Machine-learning estimates, not calculations

{"formula": "rhombohedral LiTaO3", "case": "O-site N with an adjacent O vacancy, q = +3", "xc": "estimated r2SCAN", "migration barrier [eV]": 1.67}
{"formula": "diamond cubic Si", "sg": "Fd-3m", "case": "Si vacancy paired with interstitial Co", "xc": "ML-predicted HSE06", "binding energy of the neutral pair [eV]": 2.11}
{"formula": "GaN", "sg": "P63mc", "case": "Cl migration by the vacancy mechanism, wurtzite, on N's site, paired with a vacancy of N, charge +3", "xc": "ML-predicted HSE06", "long-range migration barrier [eV]": 3.97}
{"formula": "zinc-blende ZnSe", "case": "nearest-neighbour pair of the Se vacancy and Y on the Zn sublattice", "xc": "ML-HSE06", "binding energy for Y_Zn(+1) + v_Se(0) → Y_Zn–v_Se(+1) [eV]": 0.56}
{"formula": "m-ZrO2", "case": "B_Zr-Y_Zr complex", "xc": "ML-predicted HSE06", "binding energy of the complex formed via B_Zr(+1) + Y_Zr(-1) → B_Zr–Y_Zr(0) [eV]": 1.37}
{"formula": "TiO2", "sg": "I41/amd", "case": "interstitial Cr atoms with charge +1, anatase", "xc": "ML-HSE06", "long-range migration barrier [eV]": 1.04}
{"formula": "zinc-blende AlAs", "case": "nearest-neighbour configuration of the F-on-As substitution and one Hf atom in place of a host Al atom", "xc": "surrogate HSE06", "binding energy (attraction positive) for F_As(+2) + Hf_Al(+1) → F_As–Hf_Al(+3) [eV]": -0.29}
{"formula": "α-quartz SiO2", "sg": "P3221", "case": "Sn on Si's site next to a vacancy of Si", "xc": "estimated HSE06", "remark": "shallow levels aren't counted", "transition level above valence band (-2/-4) [eV]": 5.72}